Machine-learning estimates, not calculations

Compound & Method & Remark & Work of separation [J/m²] \\
\hline
P2/c InTaO4(010) on R-3c RhF3(01-12) & surrogate r2SCAN+rVV10 & - & 1.62 \\
Pnma Sb2Se3(100) on Cmc21 Sr2Nb2O7(010) & surrogate r2SCAN+rVV10 & - & 0.26 \\
Cu(001) coating on B-terminated aluminium diboride-structured NbB₂(0001) & surrogate r2SCAN+rVV10 & this method has passed no lab check, and failed one on pairs that react & 3.47 \\
monoclinic Cu₆Sn₅(100)/monoclinic NbTe₂(201̄) junction & surrogate r2SCAN+rVV10 & - & 0.73 \\
rhombohedral CuRhO₂(011̄2)/hexagonal CuScO₂(101̄0) junction & surrogate r2SCAN+rVV10 & - & 1.51 \\
hexagonal Ti₂InN(0001)/cubic BN(100) junction & surrogate r2SCAN+rVV10 & this method failed a lab check: work of separation & 5.47 \\
F-43m AlSb(111)A on P63/mmc BN(0001) & surrogate r2SCAN+rVV10 & - & 0.34 \\
Ta(110) coating on FeB-structured TiB(210) & surrogate r2SCAN+rVV10 & this method has passed no lab check, and failed one on pairs that react & 4.68 \\